These calculated values have been blurred a little, so none is exact

approximate HSE06 run on zinc-blende SiC, O_C-Va_C finished: binding energy (positive if they attract) (Fermi level at mid-gap) = -0.06 eV
approximate HSE06 run on monoclinic HfO2, S_O-Va_O (remark: S_O–v_O(+6) is lower with its parts further apart; S_O–v_O(+6) has rearranged away from the named sites; S_O–v_O(+6) may not be converged; the host may rearrange around S_O–v_O(+6); a level of S_O–v_O may be missing) finished: binding energy (positive if they attract) (S_O(+4) + v_O(+2) → S_O–v_O(+6)) = -0.96 eV
approximate HSE06 run on alpha-quartz SiO2 in P3221, C on O's site next to interstitial K (remark: C_O–K_i(+2) may not be converged) finished: binding energy (positive if they attract) (C_O(+1) + K_i(+1) → C_O–K_i(+2)) = 0.02 eV
approximate HSE06 run on ordered Hf0.5Zr0.5O2 in Pc, Al_Zr-N_O, ordered alloy finished: binding energy (positive if they attract) (between neutral defects) = 1.76 eV
approximate HSE06 run on baddeleyite (ZrO2), Ge_Zr-Ti_Zr finished: binding energy (positive if they attract) (Ge_Zr(+1) + Ti_Zr(0) → Ge_Zr–Ti_Zr(+1)) = 0.21 eV
approximate HSE06 run on diamond cubic Si in Fd-3m, Sb on Si's site next to interstitial F finished: transition level above valence band (+2/0) = 0.28 eV